Estimates from a network trained on simulations for materials that may not exist (not first-principles results)

ML-r2SCAN meta-GGA gives amorphous Al52Si45Mg3 oxide (remark: a learned potential made the glass) an estimated gap with tail states of 4.47 eV. ML-r2SCAN meta-GGA gives Ga$_{0.77}$Ta$_{0.18}$Al$_{0.05}$O$_x$ glass (remark: a learned potential made the glass) an estimated gap with tail states of 3.54 eV. ML-HSE06 hybrid DFT gives Al$_{0.55}$Si$_{0.38}$Y$_{0.07}$O$_{1.69}$ glass (remark: a learned potential made the glass) an estimated gap with tail states of 5.60 eV. ML-r2SCAN+D3 gives Te$_{0.5}$Ge$_{0.45}$Ga$_{0.05}$ glass (remark: a learned potential made the glass) an estimated gap without tail states of 1.00 eV. ML-r2SCAN meta-GGA gives amorphous Ta40Si40La15Ti5 oxynitride with 35% N (remark: a learned potential made the glass) an estimated gap with tail states of 2.50 eV. ML-r2SCAN+D3 gives Te$_{0.83}$S$_{0.08}$Sb$_{0.07}$Si$_{0.02}$ glass (remark: a learned potential made the glass) an estimated gap without tail states of 0.89 eV. ML-r2SCAN meta-GGA predicts that Si$_{0.53}$Sc$_{0.39}$Y$_{0.06}$Al$_{0.02}$O$_{1.77}$ glass (remark: a learned potential made the glass) has an estimated gap with tail states of 4.35 eV. ML-r2SCAN meta-GGA gives tellurium oxynitride glass (TeO$_{1.381}$N$_{0.413}$) (remark: a learned potential made the glass) an estimated gap with tail states of 1.91 eV. ML-HSE06 hybrid DFT gives Si$_{0.91}$Y$_{0.05}$Ta$_{0.04}$O$_x$ glass (remark: a learned potential made the glass) an estimated gap with tail states of 5.99 eV. ML-HSE06 hybrid DFT predicts that S$_{0.58}$As$_{0.21}$Se$_{0.12}$Mg$_{0.09}$ glass (remark: a learned potential made the glass) has an estimated gap without tail states of 2.65 eV. ML-HSE06 hybrid DFT predicts that silicon strontium oxynitride glass (Si$_{0.79}$Sr$_{0.21}$O$_{1.258}$N$_{0.355}$) (remark: a learned potential made the glass) has an estimated gap with tail states of 4.47 eV. ML-r2SCAN+D3 predicts that S$_{0.56}$Ge$_{0.28}$Si$_{0.16}$ glass (remark: a learned potential made the glass) has an estimated gap without tail states of 2.11 eV.